Surrogate-model predictions

Task: estimate the surrogate r2SCAN+rVV10 result for orthorhombic CaCl2(010)/tetragonal Cu2ZnSiTe4(110).
Answer: work of separation 0.44 J/m²

Task: estimate the surrogate r2SCAN+rVV10 result for tetragonal Sn(110)/trigonal MgAl2C2(0001) (remark: this method failed a lab check: work of separation).
Answer: work of separation 0.89 J/m²

Task: estimate the surrogate r2SCAN+rVV10 result for orthorhombic SrSn(111)/hexagonal Hf5Ge3(10-10).
Answer: work of separation 2.07 J/m²

Q: What does surrogate r2SCAN+rVV10 give for Fm-3m Ag(100) on R-3m Bi2Se3(0001) (remark: this method failed a lab check: work of separation)?
A: The work of separation is 0.79 J/m².

Q: What does surrogate r2SCAN+rVV10 give for fcc Rh(111)/cubic ScAs(100)?
A: The work of separation is 2.9 J/m².

Q: What does surrogate r2SCAN+rVV10 give for B27-TiB(210)/hexagonal NbAu2(10-10)?
A: The work of separation is 4.39 J/m².

Q: What does surrogate r2SCAN+rVV10 give for CuAu(101)/Sc2O3(110) (remark: this method failed a lab check: a work of adhesion's change between two substrates)?
A: The work of separation is 0.97 J/m².

Q: What does surrogate r2SCAN+rVV10 give for cubic VN(100)/ε-Cu15Si4(100)?
A: The work of separation is 1.93 J/m².

Q: What does surrogate r2SCAN+rVV10 give for orthorhombic TlF(100)/rock-salt KF(100)?
A: The work of separation is 0.25 J/m².

Q: What does surrogate r2SCAN+rVV10 give for hexagonal Ru7B3(0001)/hexagonal LaCu2(0001)?
A: The work of separation is 3.84 J/m².

Q: What does surrogate r2SCAN+rVV10 give for P4/mbm Hf3Ge2(110) on R-3m RbDyO2(10-14) (remark: this method failed a lab check: work of separation)?
A: The work of separation is 1.7 J/m².

Task: estimate the surrogate r2SCAN+rVV10 result for cubic CoSi(100)/cubic NaF(100) (remark: this method failed a lab check: work of separation).
Answer: work of separation 0.62 J/m²